Estimated by a model fitted to DFT

Q: What does surrogate r2SCAN+rVV10 give for Ca(001) on SrO(110) (rock salt structure) (remark: this method failed a lab check: a work of adhesion's change between two substrates)?
A: The interfacial cleavage energy is 1.29 J m-2.

Task: estimate the surrogate r2SCAN+rVV10 result for a P6/mmm YB2(11-20)/Fm-3m Na2O(110) junction (remark: this method failed a lab check: work of separation).
Answer: work of separation (WoS) 2.15 J m-2